## InZrSbO6 (#30)
ML-r²SCAN, quasi-harmonic to first order results
mean linear thermal expansion at 300 K by r2SCAN: 4.0 10⁻⁶/K